Machine-learning estimates (not calculations):

Compound; Space group; Case; Method; Remark; IP [eV]
C9H17NO2; P-1; (001) surface; ML-r²SCAN; -; 5.07
B2SnO4(120); Ama2, No. 40; -; ML-r²SCAN; -; 6.20
Ca3SbN(110); Pm-3m, No. 221; -; ML-r²SCAN; -; 1.88
TiSr4N4(-113); P-1, No. 2; -; ML-r²SCAN; -; 1.91
InZnTeI(0001); R3m, No. 160; -; ML-r2SCAN+rVV10; -; 5.14
Zn8SiS6; Pna21; (100) surface; ML-r²SCAN; -; 5.49
C13H10BrNO(001); P21, No. 4; -; ML-r²SCAN; -; 5.48
CuGa2VSe4; C2; (20-1) surface; ML-r2SCAN+rVV10; -; 5.09
Ba6As3P; P21/c; (10-1) surface; ML-r2SCAN+rVV10; -; 2.69
Nd2YO4Br(001); P4/mmm, No. 123; -; ML-r2SCAN+rVV10; 4f levels left out; 7.16
ordered GaAs0.5P0.5(112); P-4m2, No. 115; -; ML-r2SCAN+rVV10; -; 5.37
Zr4Y2O11(001); Cm, No. 8; -; ML-r²SCAN; -; 6.79
MoNbScO7(130); Cm, No. 8; -; ML-r²SCAN; -; 7.40
HoSe3I2Br3(101); Pmmn, No. 59; -; ML-r2SCAN+rVV10; 4f levels left out; 6.19
Nb3AlN6(110); I-42d, No. 122; -; ML-r²SCAN; -; 5.65
ordered PbSe0.2S0.8(010); Cmc21, No. 36; -; ML-r²SCAN; -; 4.68
PbBi4Ge5O18; Pm; (001) surface; ML-r²SCAN; -; 6.47
Ca2Bi2O5; Pnma; (100) surface; ML-r²SCAN; -; 5.15
Mg2CdZnSe4; I-42m; (102) surface; ML-r²SCAN; -; 6.22
RaSiB2O6(10-14); R-3, No. 148; -; ML-r²SCAN; -; 6.09
Sr2NbN3; C2/c; (010) surface; ML-r²SCAN; -; 2.47
NiGdO2(100); C2/m, No. 12; -; ML-r2SCAN+U; -; 4.15
MgF2(0001); P-62c, No. 190; -; ML-r2SCAN+U; -; 9.69
ZnCl2(10-11); P63/mmc, No. 194; -; ML-r2SCAN+rVV10; -; 7.71